Estimated by a model fitted to DFT

With surrogate DFT-HSE06, we obtain for Na on Ga's site next to Sn on Ga's site in wurtzite GaN (space group P63mc) a binding energy (Na_Ga⁰ + Sn_Ga⁺ -> (Na_Ga–Sn_Ga)⁺, positive = bound) of 0.26 eV. Calculations on S on C's site next to interstitial Mn in C (space group Fd-3m) with estimated DFT-HSE06 yield a binding energy (S_C⁰ + Mnᵢ⁰ -> (S_C–Mnᵢ)⁰, positive = bound) of 3.07 eV. Calculations on a pair made of boron replacing zirconium and lithium in an interstitial position (B_Zr–Liᵢ) in monoclinic ordered Hf₀.₅Zr₀.₅O₂ (space group Pc, No. 7) (an ordered alloy) with ML-DFT-HSE06 (remark: shallow levels aren't counted) yield a (0/+) donor level above the valence band of 0.91 eV. Calculations on a pair made of phosphorus replacing oxygen and hydrogen in an interstitial position (P_O–Hᵢ) in baddeleyite-type HfO₂ with ML-estimated DFT-HSE06 yield a binding energy (P_O⁺ + Hᵢ⁺ -> (P_O–Hᵢ)²⁺, positive = bound) of 0.74 eV.